Estimated by a model fitted to DFT

When NaCl-type NaI (110)/cubic ZnS (110) is calculated with ML-estimated r²SCAN+rVV10, the work of separation is 0.36 J/m². We ran ML-estimated r²SCAN+rVV10 on tetragonal NbTe₄ (100)/full-Heusler Co₂FeAl (110) and found that its work of separation is 1.49 J/m². We ran ML-estimated r²SCAN+rVV10 on Pm-3n Mo3Ge(100) on Fm-3m LuN(100) (remark: this method failed a lab check: work of separation) and found that its work of separation is 2.5 J/m². When I4/mmm Y2BiO2(101) on Pnma PtGe(011) is calculated with ML-estimated r²SCAN+rVV10, the work of separation is 1.3 J/m². When P-3m1 Ta2C(0001) on Fd-3m Si(110) is calculated with ML-estimated r²SCAN+rVV10 (remark: this method failed a lab check: work of separation), the work of separation is 4.35 J/m². When hexagonal CuS (0001)/rhombohedral Bi₂Te₃ (0001) is calculated with ML-estimated r²SCAN+rVV10 (remark: this method failed a lab check: work of separation), the work of separation is 0.56 J/m². We ran ML-estimated r²SCAN+rVV10 on Cmcm TiSi2(021) on Fd-3m LaPt2(110) and found that its work of separation is 3.25 J/m². When P-3m1 Ti2O(10-10) on I4/m Zr5Te4(110) is calculated with ML-estimated r²SCAN+rVV10, the work of separation is 2.53 J/m². When cubic ScAl₃ (110)/cubic GaAs (100) is calculated with ML-estimated r²SCAN+rVV10 (remark: this method failed a lab check: work of separation), the work of separation is 2.01 J/m². We ran ML-estimated r²SCAN+rVV10 on hexagonal Ru (101̄1)/cubic Ni₃Ge (111) and found that its work of separation is 4.52 J/m². We ran ML-estimated r²SCAN+rVV10 on full-Heusler Co₂FeAl (111)/fcc Cu (100) and found that its work of separation is 3.49 J/m². We ran ML-estimated r²SCAN+rVV10 on orthorhombic ScGe (001)/cubic NbO (100) and found that its work of separation is 2.71 J/m².